* CaPt5Ga6 (space group Cmmm, #65), (1 0 0)-oriented surface: ML-r²SCAN work function 4.1 eV
* AlSn2S4 (space group R-3m, #166): ML-r²SCAN formation energy -0.6 eV/atom
* Sr0.5Ca0.5SnO3/CaSnO3 interface, coherently strained to (001)-oriented NdGaO3: an ML model of a dielectric-dependent hybrid + SOC (remark: this method failed a lab check) electron barrier from the first layer into the second 0.1 eV
* monolayer BiOCl on In(001): ML-r2SCAN+rVV10 with HSE06 band edges (remark: this method failed a lab check) electron barrier -0.3 eV
* amorphous Zr0.59Sr0.25Ba0.11Ge0.05O1.64: ML-r2SCAN+rVV10 (remark: a learned potential made the glass) density 5.0 g/cm³
* amorphous Al36Nb9Sb55: ML-r2SCAN with HSE06's shift (remark: a learned potential made the glass; this method failed a lab check) estimated Tauc gap 1.1 eV
* Mg0.3125Zn0.6875O/Al0.8125Ga0.1875N on ZnO(10−10): ML-HSE06 + SOC (remark: this method failed a lab check) hole barrier from the first layer into the second 0.2 eV
* BaCr4Cd3O12 (space group Pc, #7): ML-r2SCAN+U shear modulus 70 GPa